Machine-learning estimates, not calculations

[estimated r2SCAN+rVV10] NiAl(110) on top of CuAlSe2(101) (remark: this method failed a lab check: work of separation): interfacial work of separation = 1.2 J/m^2
[estimated r2SCAN+rVV10] film of Sn(100) on MoO3(100) (remark: this method failed a lab check: a work of adhesion's change between two substrates): interfacial work of separation = 0.62 J/m^2
[estimated r2SCAN+rVV10] Pm-3m PrMg(100) on Pnma SrNbO3(010): interfacial work of separation = 2.79 J/m^2
[estimated r2SCAN+rVV10] FeRh(110) on top of Nb2GaC(0001): interfacial work of separation = 4.69 J/m^2
[estimated r2SCAN+rVV10] PdCu3(110) on top of hexagonal C(0001): interfacial work of separation = 0.68 J/m^2
[estimated r2SCAN+rVV10] Cu(100) on top of Sr3SiO(010) (remark: this method failed a lab check: work of separation): interfacial work of separation = 1.25 J/m^2
[estimated r2SCAN+rVV10] Fm-3m Co2MnGa(110) on P6/mmm ZrB2(0001): interfacial work of separation = 4.81 J/m^2
[estimated r2SCAN+rVV10] Pm-3m TiIr3(110) on Fd-3m MgCu2(110): interfacial work of separation = 4.56 J/m^2
[estimated r2SCAN+rVV10] MgB2(10-11) on top of YNiSb(100) (remark: this method failed a lab check: work of separation): interfacial work of separation = 2.08 J/m^2
[estimated r2SCAN+rVV10] I4/mmm TiH2(101) on Pm-3m ScRh3(111): interfacial work of separation = 3.36 J/m^2
[estimated r2SCAN+rVV10] Fm-3m VN(100) on Pm-3m AuZn(111): interfacial work of separation = 1.35 J/m^2
[estimated r2SCAN+rVV10] Ti5Si4(101) on top of Ag2SiS3(001) (remark: this method failed a lab check: work of separation): interfacial work of separation = 1.75 J/m^2
[estimated r2SCAN+rVV10] RbHoO2(0001) on top of GdTaO4(010): interfacial work of separation = 0.25 J/m^2
[estimated r2SCAN+rVV10] FeRh(110) on top of BaF2(111) (remark: this method failed a lab check: work of separation): interfacial work of separation = 0.75 J/m^2
[estimated r2SCAN+rVV10] cubic HfO2(111) on top of BaGeF6(11-20): interfacial work of separation = 0.67 J/m^2
[estimated r2SCAN+rVV10] I4/mcm Hf2Si(101) on P63/mmc PtSb(10-10): interfacial work of separation = 2.69 J/m^2